According to ML-r²SCAN+rVV10, cubic LaN(100)/tetragonal TiAl(110) (remark: this method failed a lab check) has a work of separation of 2.00 J/m².

According to ML-r²SCAN+rVV10 with HSE06 band edges, the rhombohedral B(11-20)/cubic Ge(111) interface has a valence offset (film less substrate) of -0.03 eV.